Machine-learning estimates, not calculations

I4/mcm Mo2B(211) on P-3m1 Co2AlSi2(01-11); surrogate r2SCAN+rVV10; work of separation (WoS) 3.88 J m-2
F$\bar{4}$3m CdS(100) covered by P2$_{1}$3 ZrOS(100); surrogate r2SCAN+rVV10; work of separation (WoS) 2.06 J m-2
P2$_{1}$/c TaON(11$\bar{1}$) covered by Fm$\bar{3}$m NdTe(100); surrogate r2SCAN+rVV10 (remark: this method failed a lab check: work of separation); work of separation (WoS) 1.24 J m-2
F$\bar{4}$3m GaP(110) covered by Fd$\bar{3}$m YIr$_{2}$(100); surrogate r2SCAN+rVV10 (remark: this method failed a lab check: work of separation); work of separation (WoS) 2.41 J m-2
Na(110) on a zinc blende-structured BN(110) substrate; surrogate r2SCAN+rVV10 (remark: this method failed its lab check); interfacial cleavage energy 1.15 J m-2
P6$_{3}$/mmc Er(0001) covered by Pm$\bar{3}$m YZn(100); surrogate r2SCAN+rVV10; work of separation (WoS) 2.69 J m-2
Al(111) on La2SiO5(100) (X1 oxyorthosilicate structure); surrogate r2SCAN+rVV10 (remark: this method failed a lab check: a work of adhesion's change between two substrates); interfacial cleavage energy 1.03 J m-2
P4/mbm Ta3B2(110) on Fd-3m NdPt2(110); surrogate r2SCAN+rVV10; work of separation (WoS) 4.41 J m-2
Pnnm OsSb$_{2}$(010) covered by I4$_{1}$md NbP(101); surrogate r2SCAN+rVV10 (remark: this method failed a lab check: work of separation); work of separation (WoS) 2.87 J m-2
F-43m BeS(110) on R3m BaTiO3(11-20); surrogate r2SCAN+rVV10; work of separation (WoS) 1.21 J m-2
Cmcm AgCuS(001) covered by Fm$\bar{3}$m Al(110); surrogate r2SCAN+rVV10 (remark: this method failed a lab check: work of separation); work of separation (WoS) 1.94 J m-2
Cmcm CaSO$_{4}$(001) covered by P6$_{3}$mc GaN(10$\bar{1}$0); surrogate r2SCAN+rVV10; work of separation (WoS) 0.51 J m-2
Fm$\bar{3}$m RbI(110) covered by P4$_{1}$2$_{1}$2 SiO$_{2}$(001); surrogate r2SCAN+rVV10; work of separation (WoS) 0.96 J m-2
Im$\bar{3}$m Na(100) covered by Fm$\bar{3}$m Ca(110); surrogate r2SCAN+rVV10; work of separation (WoS) 0.67 J m-2
P3$_{1}$21 BiPO$_{4}$(10$\bar{1}$0) covered by I4/mmm In(110); surrogate r2SCAN+rVV10 (remark: this method failed a lab check: work of separation); work of separation (WoS) 0.57 J m-2
Pnma CaSnO$_{3}$(100) covered by Pm$\bar{3}$m KHgF$_{3}$(110); surrogate r2SCAN+rVV10; work of separation (WoS) 1.77 J m-2
Fm$\bar{3}$m KCl(100) covered by I222 Ag$_{2}$BaSnS$_{4}$(001); surrogate r2SCAN+rVV10; work of separation (WoS) 0.22 J m-2
Im$\bar{3}$m Fe(100) covered by P4/mbm YB$_{4}$(100); surrogate r2SCAN+rVV10; work of separation (WoS) 2.3 J m-2
Fm$\bar{3}$m TiN(100) covered by Im$\bar{3}$m Fe(111); surrogate r2SCAN+rVV10; work of separation (WoS) 3.1 J m-2
F$\bar{4}$3m SiGe(110) covered by I4/mmm In(001); surrogate r2SCAN+rVV10 (remark: this method failed a lab check: work of separation); work of separation (WoS) 1.58 J m-2
Fdd2 Ag$_{2}$O$_{3}$(010) covered by Fm$\bar{3}$m NiSi$_{2}$(110); surrogate r2SCAN+rVV10 (remark: this method failed a lab check: work of separation); work of separation (WoS) 6.65 J m-2
P4/mcc TaTe4(100) on Fm-3m CdO(100); surrogate r2SCAN+rVV10 (remark: this method failed a lab check: work of separation); work of separation (WoS) 0.48 J m-2
Pnma YScO$_{3}$(001) covered by P$\bar{6}$m2 TaN(10$\bar{1}$1); surrogate r2SCAN+rVV10 (remark: this method failed a lab check: work of separation); work of separation (WoS) 2.53 J m-2
Pm$\bar{3}$m TlCl(100) covered by P$\bar{3}$m1 Nd$_{2}$O$_{2}$Se(01$\bar{1}$1); surrogate r2SCAN+rVV10; work of separation (WoS) 0.32 J m-2
Fm-3m Co2MnSi(111) on P63/mmc ScTe(10-13); surrogate r2SCAN+rVV10; work of separation (WoS) 3.18 J m-2
Pnma LaLuO$_{3}$(100) covered by Pm$\bar{3}$m CoGa(110); surrogate r2SCAN+rVV10 (remark: this method failed a lab check: work of separation); work of separation (WoS) 1.41 J m-2
Pm-3m FeNi3(100) on P63/mmc Sc2O2S(0001); surrogate r2SCAN+rVV10 (remark: this method failed a lab check: work of separation); work of separation (WoS) 1.69 J m-2
Pnma BaI$_{2}$(001) covered by Im$\bar{3}$m W(111); surrogate r2SCAN+rVV10 (remark: this method failed a lab check: work of separation); work of separation (WoS) 0.83 J m-2
Fm-3m ScSe(100) on Fd-3m HfMo2(111); surrogate r2SCAN+rVV10; work of separation (WoS) 2.35 J m-2
GaAs (111)A on Ag2BaSnSe4 (010); surrogate r2SCAN+rVV10; work of separation (WoS) 1.05 J m-2
Fm-3m Au(100) on Cmcm NbB(010); surrogate r2SCAN+rVV10; work of separation (WoS) 3.74 J m-2
P6$_{3}$/mmc CuScO$_{2}$(11$\bar{2}$0) covered by Pnma Ir$_{3}$Si$_{4}$(100); surrogate r2SCAN+rVV10 (remark: this method failed a lab check: work of separation); work of separation (WoS) 2.08 J m-2